monoclinic HfS<sub>3</sub>(001) with a tetragonal Nb<sub>4</sub>N<sub>5</sub>(001) overlayer | ML-r²SCAN+rVV10 (remark: this method failed a lab check) | separation work 1.04 J/m^2
orthorhombic Ru<sub>2</sub>Si(001) with an orthorhombic V<sub>2</sub>C(110) overlayer | ML-r²SCAN+rVV10 (remark: this method failed a lab check) | separation work 5.48 J/m^2
tetragonal LaCuOSe(101) with a tetragonal Cu<sub>2</sub>ZnGeSe<sub>4</sub>(001) overlayer | ML-r²SCAN+rVV10 (remark: this method failed a lab check) | separation work 0.82 J/m^2
cubic YH<sub>2</sub>(111) with a hexagonal LaSeF(10-10) overlayer | ML-r²SCAN+rVV10 (remark: this method failed a lab check) | separation work 0.84 J/m^2
cubic TiRe(111) with a monoclinic ScTaO<sub>4</sub>(010) overlayer, fit 2 | ML-r²SCAN+rVV10 (remark: this method failed a lab check) | separation work 2.07 J/m^2
hexagonal WC(10-10) with an orthorhombic SrNbO<sub>3</sub>(010) overlayer | ML-r²SCAN+rVV10 (remark: this method failed a lab check) | separation work 3.00 J/m^2
orthorhombic InOF(101) with a rhombohedral GeTe(11-20) overlayer | ML-r²SCAN+rVV10 (remark: this method failed a lab check) | separation work 0.67 J/m^2
GeSb2Te4 (0001) [R-3m]/Tl2PtCl6 (111) [Fm-3m] interface | ML-r²SCAN+rVV10 (remark: this method failed a lab check) | separation work 0.28 J/m^2